Surrogate-model predictions

With ML-predicted r2SCAN+rVV10, we obtain for R-3 MgTiO3(0001) on Pnma SrCO3(100) a W<sub>sep</sub> of 1.23 J/m2. Calculations on Fm-3m Ir(100) on P63/mmc Ru(10-11) with ML-predicted r2SCAN+rVV10 yield a W<sub>sep</sub> of 6.03 J/m2. Calculations on Fm-3m Pt(110) on Aea2 Si2CN4(100) with ML-predicted r2SCAN+rVV10 (remark: this method failed a lab check: work of separation) yield a W<sub>sep</sub> of 1.81 J/m2. With ML-predicted r2SCAN+rVV10, we obtain for VTc(111) on LaN(100) (remark: this method failed a lab check: work of separation) a W<sub>sep</sub> of 2.77 J/m2. With ML-predicted r2SCAN+rVV10, we obtain for NdS<sub>2</sub>(100) on PbClF(001) a W<sub>sep</sub> of 0.77 J/m2. With ML-predicted r2SCAN+rVV10, we obtain for TiN(100) on Cd(0001) a W<sub>sep</sub> of 0.86 J/m2. With ML-predicted r2SCAN+rVV10, we obtain for Ga(010) on TiO2(001) (anatase structure) (remark: this method failed a lab check: a work of adhesion's change between two substrates) a W<sub>sep</sub> of 0.7 J/m2. With ML-predicted r2SCAN+rVV10, we obtain for CoGa(111) on NbAs<sub>2</sub>(20-1) a W<sub>sep</sub> of 3 J/m2. With ML-predicted r2SCAN+rVV10, we obtain for K(111) on SnSe<sub>2</sub>(0001) (remark: this method failed a lab check: work of separation) a W<sub>sep</sub> of 1.09 J/m2. Calculations on Im-3m Li(100) on Fd-3m HfMo2(100) with ML-predicted r2SCAN+rVV10 yield a W<sub>sep</sub> of 2.3 J/m2. Calculations on P63/mmc V2GaC(0001) on Pnma CuSbS2(001) with ML-predicted r2SCAN+rVV10 (remark: this method failed a lab check: work of separation) yield a W<sub>sep</sub> of 3.26 J/m2. With ML-predicted r2SCAN+rVV10, we obtain for ZrMo<sub>2</sub>(100) on PdCu<sub>3</sub>(100) a W<sub>sep</sub> of 3.96 J/m2. With ML-predicted r2SCAN+rVV10, we obtain for Pd<sub>2</sub>Si(11-21) on Ir<sub>3</sub>Ge<sub>7</sub>(110) a W<sub>sep</sub> of 2.47 J/m2. With ML-predicted r2SCAN+rVV10, we obtain for I-42d CuGaSe2(110) on R-3m RbLaO2(10-14) a W<sub>sep</sub> of 0.43 J/m2. Calculations on Hf<sub>3</sub>Al<sub>3</sub>C<sub>5</sub>(0001) on ZnSe(100) with ML-predicted r2SCAN+rVV10 (remark: this method failed a lab check: work of separation) yield a W<sub>sep</sub> of 1.64 J/m2. Calculations on Fm-3m Pd(100) on I-4 Cu2ZnSnS4(001) with ML-predicted r2SCAN+rVV10 (remark: this method failed a lab check: work of separation) yield a W<sub>sep</sub> of 1.89 J/m2.